Estimated by a model fitted to DFT

hexagonal TiB2(10-11)/monoclinic VS4(010) by ML-estimated r2SCAN+rVV10 (remark: this method failed a lab check: work of separation) => ideal work of separation 1.25 J m-2
cubic Mo3Si(110)/cubic Laves phase ScNi2(100) by ML-estimated r2SCAN+rVV10 => ideal work of separation 4.07 J m-2
AuCu3-type TmIn3(111)/marcasite-type NiSb2(010) by ML-estimated r2SCAN+rVV10 => ideal work of separation 1.37 J m-2
fcc Cu(111)/cubic Nb3Sn(100) by ML-estimated r2SCAN+rVV10 => ideal work of separation 3.14 J m-2
cubic InAs(111)A/rhombohedral TlBiS2(01-12) by ML-estimated r2SCAN+rVV10 => ideal work of separation 1.14 J m-2
tetragonal K2PdCl4(001)/tetragonal BaS3(001) by ML-estimated r2SCAN+rVV10 => ideal work of separation 0.21 J m-2
trigonal CaZn2P2(0001)/trigonal MgBr2(0001) by ML-estimated r2SCAN+rVV10 => ideal work of separation 0.35 J m-2
hexagonal Hf5Ge3(10-10)/cubic GaAs(110) by ML-estimated r2SCAN+rVV10 (remark: this method failed a lab check: work of separation) => ideal work of separation 2.41 J m-2
cubic LuMg(111)/CsCl-type PrCd(111) by ML-estimated r2SCAN+rVV10 => ideal work of separation 2.42 J m-2
hexagonal SrPd5(10-10)/hexagonal LaCu2(10-11) by ML-estimated r2SCAN+rVV10 => ideal work of separation 3.78 J m-2
P42/mnm IrO2(100) on P6422 TaSi2(10-10) by ML-estimated r2SCAN+rVV10 => ideal work of separation 4.11 J m-2
cubic AuZn(110)/chalcopyrite ZnSnSb2(110) by ML-estimated r2SCAN+rVV10 (remark: this method failed a lab check: work of separation) => ideal work of separation 1.26 J m-2